Surrogate-model predictions

* Pnma Pt3Ge2(100) on Pm-3n W(110): ML-r²SCAN+rVV10 work of separation 4.6 J/m²
* Pm-3m MgAu(110) on P4/mmm TiAlN2(110) [rock salt (100)]: ML-r²SCAN+rVV10 work of separation 1.2 J/m²
* Cu2HgSiTe4(110) [I-42m]/AgAlTe2(110) [I-42d] interface: ML-r²SCAN+rVV10 work of separation 0.6 J/m²
* FeNi(001) [P4/mmm]/Cu2GeTe3(121) [Imm2] interface: ML-r²SCAN+rVV10 work of separation 2 J/m²
* I4/mmm WSi2(110) on F-43m GaP(110): ML-r²SCAN+rVV10 (remark: this method failed a lab check: work of separation) work of separation 1.7 J/m²
* Nb(110) [Im-3m]/HgF2(110) [Fm-3m] interface: ML-r²SCAN+rVV10 (remark: this method failed a lab check: work of separation) work of separation 4.8 J/m²
* Fm-3m Pb(100) on Fm-3m KF(100): ML-r²SCAN+rVV10 (remark: this method failed a lab check: work of separation) work of separation 0.2 J/m²
* Ga(001) [Cmce]/CsPbBr3(010) [Pnma] interface: ML-r²SCAN+rVV10 (remark: this method failed a lab check: work of separation) work of separation 0.4 J/m²
* Fm-3m CeO2(110) on Fm-3m BaO(100): ML-r²SCAN+rVV10 work of separation 0.8 J/m²
* WB(001) [I41/amd]/Y6WO12(01-12) [R-3] interface: ML-r²SCAN+rVV10 (remark: this method failed a lab check: work of separation) work of separation 1.3 J/m²
* P4/mmm NbIr(101) on Pnna BiNbO4(100): ML-r²SCAN+rVV10 (remark: this method failed a lab check: work of separation) work of separation 2.5 J/m²
* LaGa2(10-12) [P6/mmm]/WTe2(001) [Pmn21] interface: ML-r²SCAN+rVV10 work of separation 1 J/m²
* Fm-3m YSb(100) on Pm-3m YPt3(110): ML-r²SCAN+rVV10 work of separation 2.8 J/m²
* ThRh3(100) [Pm-3m]/YZn(100) [Pm-3m] interface: ML-r²SCAN+rVV10 work of separation 4.6 J/m²
* PtAl(111) [P213]/PdGa(111) [P213] interface: ML-r²SCAN+rVV10 work of separation 3.7 J/m²
* Sb2Te3(0001) [R-3m]/CdS(0001)A [P63mc] interface: ML-r²SCAN+rVV10 work of separation 0.2 J/m²
* YPt3(110) [Pm-3m]/ZnGeAs2(110) [I-42d] interface: ML-r²SCAN+rVV10 (remark: this method failed a lab check: work of separation) work of separation 3.1 J/m²
* Pm-3m ZrRh3(111) on Pm-3m YbPd(111): ML-r²SCAN+rVV10 work of separation 3.1 J/m²
* BeS(111)B [F-43m]/InGaO3(10-10) [P63/mmc] interface: ML-r²SCAN+rVV10 work of separation 1.8 J/m²
* I4/mmm Gd2BiO2(001) on F-43m LiZnP(110): ML-r²SCAN+rVV10 (remark: this method failed a lab check: work of separation) work of separation 1.4 J/m²
* CoF2(100) [P42/mnm]/BaHCl(001) [P4/nmm] interface: ML-r²SCAN+rVV10 work of separation 0.4 J/m²
* Hf5Te4(110) [I4/m]/Al(111) [Fm-3m] interface: ML-r²SCAN+rVV10 work of separation 1.2 J/m²
* Pd(111)–ilmenite-type ZnTiO3(10−14) interface: ML-r²SCAN+rVV10 (remark: this method failed a lab check: a work of adhesion's change between two substrates) work of separation 1.2 J/m²
* Ta(110) [Im-3m]/TaSe3(001) [P21/m] interface: ML-r²SCAN+rVV10 work of separation 2.7 J/m²